Mg3ZnGeAs6 (No. 59) by ML-r2SCAN+rVV10 → electron effective mass along [001] 0.3 m_e
Rb4YNp3S8 (R-3m) by ML-r2SCAN+rVV10 → electron effective mass along [001] 0.8 m_e